Surrogate-model predictions

With ML-estimated r²SCAN+rVV10, we obtain for the Hf(0001)/VSi-terminated V3Si(001) interface (remark: this method has passed no lab check, and failed one on pairs that react) an interface separation energy of 4.3 J/m².
Calculations on PdGa(100)/Nd2O2S(0001) with ML-estimated r²SCAN+rVV10 (remark: this method failed a lab check: work of separation) yield a work of separation per unit area of 1 J/m².
Calculations on TiAlN2(001) [rock salt (100)]/CoSn2(101) with ML-estimated r²SCAN+rVV10 yield a work of separation per unit area of 1.6 J/m².
With ML-estimated r²SCAN+rVV10, we obtain for ferroelectric orthorhombic ZrO2(100)/BeTe(100) a work of separation per unit area of 1.3 J/m².
With ML-estimated r²SCAN+rVV10, we obtain for P42/n Hf3Ge(100) on Fm-3m Ca(100) a work of separation per unit area of 1.9 J/m².
With ML-estimated r²SCAN+rVV10, we obtain for YBO3(100)/BPO4(100) a work of separation per unit area of 0.8 J/m².
Calculations on BaSiO3(001)/Ag2ZnSiO4(010) with ML-estimated r²SCAN+rVV10 yield a work of separation per unit area of 1.1 J/m².
With ML-estimated r²SCAN+rVV10, we obtain for NbB(010)/TiAl(101) a work of separation per unit area of 4 J/m².
With ML-estimated r²SCAN+rVV10, we obtain for the Pd(111)/LaOCl(001) interface (remark: this method failed a lab check: a work of adhesion's change between two substrates) an interface separation energy of 0.7 J/m².
Calculations on the RuAl(110)/TaC(001) interface with ML-estimated r²SCAN+rVV10 (remark: this method has passed no lab check, and failed one on pairs that react) yield an interface separation energy of 3.1 J/m².
Calculations on TiO2(110) (P4_2/mnm)/SrGa2Te4(110) with ML-estimated r²SCAN+rVV10 yield a work of separation per unit area of 0.6 J/m².
Calculations on ZrSe3(001)/Ba3P2O8(0001) with ML-estimated r²SCAN+rVV10 yield a work of separation per unit area of 0.3 J/m².